Surrogate-model predictions

crystal; functional; remark; W_sep [J m⁻²]
Fd-3m LaNi2(110) on R-3m Ge4As2Te7(0001); ML-estimated r2SCAN+rVV10; this method failed a lab check: work of separation; 1.91
trigonal Ta2C(10-10)/cubic YP(100) junction; ML-estimated r2SCAN+rVV10; -; 2.87
cubic MgSe2(100)/orthorhombic BaCl2(100) junction; ML-estimated r2SCAN+rVV10; -; 0.72
hexagonal Nb2GaC(0001)/rhombohedral ZnSnO3(11-20) junction; ML-estimated r2SCAN+rVV10; this method failed a lab check: work of separation; 4.2
P63/mmc NiAs(10-10) on P3121 GeO2(10-10); ML-estimated r2SCAN+rVV10; this method failed a lab check: work of separation; 1.5
Cmce KO(010) on P63/mmc CuAlO2(10-10); ML-estimated r2SCAN+rVV10; -; 0.45
hexagonal ZnO(0001)B/orthorhombic RuAs2(001) junction; ML-estimated r2SCAN+rVV10; -; 2.27
Ag(111) on top of Sr-terminated SrSnO3(010) (orthorhombic perovskite type); ML-estimated r2SCAN+rVV10; this method failed a lab check: a work of adhesion's change between two substrates; 0.68
cubic LaPd3(110)/orthorhombic Zn2SnO4(001) [spinel (100)] junction; ML-estimated r2SCAN+rVV10; this method failed a lab check: work of separation; 2.48
cubic ScB12(100)/monoclinic BiVO4(010) junction; ML-estimated r2SCAN+rVV10; this method failed a lab check: work of separation; 1.92
MgCu2-type ScNi2(100)/rhombohedral Al2O3(11-23) junction; ML-estimated r2SCAN+rVV10; this method failed a lab check: work of separation; 2.7
cubic SrHg(100)/cubic Co2MnSi(111) junction; ML-estimated r2SCAN+rVV10; -; 2.57
orthorhombic CaNb2O4(100)/cubic CoCr2O4(100) junction; ML-estimated r2SCAN+rVV10; -; 1.98
hexagonal MoP(0001)/Cu3Au-type NbIr3(111) junction; ML-estimated r2SCAN+rVV10; -; 5.5
tetragonal Pd4S(100)/orthorhombic Bi2SiO5(100) junction; ML-estimated r2SCAN+rVV10; this method failed a lab check: work of separation; 1.68
I4/mmm Ba2HfS4(001) on F-43m BeS(100); ML-estimated r2SCAN+rVV10; -; 1.36
ε-Ni3N(0001)/hexagonal Tm(0001) junction; ML-estimated r2SCAN+rVV10; -; 4.72
R-3m CdCl2(0001) on P63/mmc InGaO3(0001); ML-estimated r2SCAN+rVV10; -; 0.23
cubic Co2MnSi(111)/tetragonal NbAs(103) junction; ML-estimated r2SCAN+rVV10; -; 3.28
Rh(001) on top of TiO2-terminated BaTiO3(001) (cubic perovskite type); ML-estimated r2SCAN+rVV10; this method failed a lab check: a work of adhesion's change between two substrates; 1.87
TiO2(100) (P4_2/mnm)/tetragonal ScPO4(110) junction; ML-estimated r2SCAN+rVV10; -; 1.42
L12 PaIr3(111)/rhombohedral B6P(0001) junction; ML-estimated r2SCAN+rVV10; this method failed a lab check: work of separation; 4.27
P63/mmc Hf(0001) on I-42d CuInSe2(110); ML-estimated r2SCAN+rVV10; this method failed a lab check: work of separation; 2.49
P42/mmc PtS(101) on P-421m BaS3(100); ML-estimated r2SCAN+rVV10; -; 1.49